Machine-learning estimates for possibly hypothetical materials (not calculations).

ML-r2SCAN+rVV10 gives cubic Ca(111)/B2 TiRe(100) (remark: this method failed a lab check) a work of separation per unit area of 2.79 J/m^2.